| Crystal | Theory | Shortest nearest-neighbor distance across the interface [angstrom] |
|---|---|---|
| MnO2(100) [P42/mnm] with a GaN(10-10) [P63mc] overlayer, lattice match 2 | ML-r²SCAN+rVV10 | 1.87 |
| SrTiO3(100) [Pm-3m] with a Ni3Ge(110) [Pm-3m] overlayer | ML-r²SCAN+rVV10 | 1.90 |